# Surrogate-model predictions for known or invented materials (not first-principles results)

| Crystal | Symmetry | Functional | Total infrared intensity [km/mol] |
|---|---|---|---|
| AlGa2P3 | R-3m | ML-r2SCAN | 2880 |
| CsSr(CO3)F | Cc | ML-r2SCAN | 3808 |